# Approximate values from a learned model for real and hypothetical materials

[ML-r²SCAN] ZnAlON (space group Pmn21): effective mass of electrons = 0.30 mₑ
[ML-r2SCAN+rVV10] mullite-type Bi₂Al₄O₉(001) deposited on tetragonal zinc gallium telluride (100) (remark: this method failed a lab check): work per unit area to separate the interface into two free surfaces = 0.14 J/m²
[ML-r²SCAN] CsLi₂NdAs₂ (space group P-3m1, No. 164): electronic dielectric permittivity ε_el (r2SCAN meta-GGA) = 8.6
[ML-r2SCAN+rVV10] PdRhTe4 (space group C2/m): plasma frequency = 4.45 eV
[ML-r2SCAN+rVV10] C4H12MgN2O6 (space group C2/c): predicted bandgap energy = 5.25 eV
[ML-HSE06] amorphous Te-Si-Ge (25 at.% Si and 16 at.% Ge, balance Te) (remark: a learned potential made the glass): predicted band gap excluding tail states = 1.57 eV
[ML-r2SCAN+rVV10] ZrRuF₈ (space group P2₁/c, No. 14): predicted bandgap energy = 0.88 eV
[ML-r2SCAN with HSE06 band edges] AlBO₃ (aluminium orthoborate) (space group P6₃22, No. 182), aluminum vacancy (VAl) (remark: further charges may be stable): (0/+) CTL above the VBM = 1.02 eV
[ML-r²SCAN] Cs₇Np₇U₇InO₄₃ (space group Imma, No. 74): valence-band hole effective mass = 16.1 mₑ
[an ML model of a calculation of effective masses (r2SCAN on HSE06's structure, without spin-orbit coupling)] HgMg₂S₃ (space group Cc, No. 9): avg. m_h* = 1.55 mₑ
[ML-r2SCAN+rVV10] Cu₂HgGeTe₄ (space group I-42m, No. 121): α_V/3 at 300 K = 9.5 ppm/K
[ML-r2SCAN and r2SCAN+rVV10] Zn₃In₄Ga₂Te₄Se₈ (space group R3m, No. 160): ε(0) = 12.3
[ML-r²SCAN] ScIn₃AsPd₃ (space group P-31m, No. 162): plasma frequency = 4.29 eV
[ML-r²SCAN] amorphous Ti-Si-Ta-O (cation ratio Ti:Si:Ta = 57:30:13) (remark: a learned potential made the glass): DC dielectric constant = 14.6
[ML-r²SCAN] Mn₄GaSe₈ (space group F-43m, No. 216): plasma frequency = 2.07 eV
[ML-r²SCAN] Hf₂MoO₇ (space group P2₁/m, No. 11), temperature: 300: lattice contribution to the thermal conductivity at 300 K (directional average, single isotope per element, r2SCAN + BTE) = 3.4 W m⁻¹ K⁻¹
[ML-HSE06] K₄HfS₄ (space group P-1, No. 2): predicted bandgap energy = 4.01 eV
[ML-r2SCAN with HSE06's shift] amorphous Si-B-Ta-O (cation ratio Si:B:Ta = 45:33:22) (remark: a learned potential made the glass; this method failed a lab check): predicted optical band gap (Tauc) = 5.40 eV
[ML-r2SCAN+rVV10 with HSE06 band edges] marcasite-type osmium diantimonide (101) deposited on B1 potassium fluoride (100): VBO (OsSb₂ − KF) = 4.49 eV
[ML-r2SCAN+rVV10 with HSE06 band edges] AsP₅ (space group Cm, No. 8), sulfur replacing phosphorus (SP) (remark: further charges may be stable): (0/+) CTL above the VBM = 0.20 eV
[ML-r2SCAN+rVV10 with HSE06 band edges] monolayer PtTe2 on Pb(110) (remark: this method failed a lab check): n-type Schottky barrier height = 0.63 eV
[ML-HSE06] K₄RhGeCl₁₂ (space group P4/mmm, No. 123): predicted bandgap energy = 1.23 eV
[ML-r2SCAN+U] AgBiCo₂F₈ (space group Cmmm, No. 65): predicted bandgap energy = 2.48 eV
[ML-r2SCAN+U] VP4O12 (space group P21), (001) surface, from the bulk band edges: ionization energy = 9.10 eV
[ML-r²SCAN] Sr₃Ir₂ (space group R-3, No. 148), Ir_Sr + Sr_Ir antisite pair, charge: 0: antisite pair formation energy (nearby sites) = 3.78 eV
[ML-r2SCAN with HSE06 band edges] dinickel silicide contact to 4H-SiC(000-1) (remark: this method failed a lab check): n-type Schottky barrier height = 1.27 eV
[ML-r2SCAN+rVV10] LiH₂₂C₁₃N₂O₈ (space group P-1, No. 2): enthalpy of formation = -0.54 eV/atom
[ML-r²SCAN] TaNi₂ contact to germanium(110): interface energy E_int = 0.81 J/m²
[ML-r2SCAN+rVV10] Au₂SrS₃ (space group Cmc2₁, No. 36), Au_Sr + Sr_Au antisite pair, charge: 0: antisite pair formation energy (nearby sites) = 1.61 eV
[ML-r²SCAN] pentaniobium trisilicide contact to SiGe(110): interface energy E_int = 1.38 J/m²
[ML-r2SCAN, quasi-harmonic to first order] SrIrP (space group I4₁md, No. 109): mean linear thermal expansion coefficient at 300 K from r2SCAN = 8.9 ppm/K
[ML-HSE06] CaIrO3-type sodium nickel trifluoride, (112) slab, from the bulk band edges: ionization energy = 8.12 eV